Si–Ta–Al–O–N glass (27 at.% Si, 6.9 at.% Ta, 2.6 at.% Al, 40 at.% O and 23.5 at.% N) | ML-HSE06 (remark: a learned potential made the glass) | predicted gap with tail states 3.38 eV
SiAsTeSe glass (atomic ratio Si:As:Te:Se = 12:17:47:24) | ML-r2SCAN+D3 (remark: a learned potential made the glass) | predicted gap without tail states 1.26 eV
GaSiSb glass (atomic ratio Ga:Si:Sb = 7:73:20) | ML-r2SCAN+D3 (remark: a learned potential made the glass) | predicted gap without tail states 1.52 eV
amorphous Si81Al19 oxide | ML-HSE06 (remark: a learned potential made the glass) | predicted gap with tail states 6.12 eV
amorphous As17Ge13Ga9S61 | ML-r2SCAN+D3 (remark: a learned potential made the glass) | predicted gap without tail states 2.11 eV
Y–Al–Si–O glass (14 at.% Y, 12.9 at.% Al, 11 at.% Si and 62.2 at.% O) | ML-HSE06 (remark: a learned potential made the glass) | predicted gap with tail states 5.54 eV
Si–Mg–O glass (27.3 at.% Si, 9.1 at.% Mg and 63.6 at.% O) | ML-HSE06 (remark: a learned potential made the glass) | predicted gap with tail states 5.59 eV
Si–Sr–O–N glass (30.8 at.% Si, 7.7 at.% Sr, 46.2 at.% O and 15.4 at.% N) | ML-r2SCAN (remark: a learned potential made the glass) | predicted gap with tail states 3.50 eV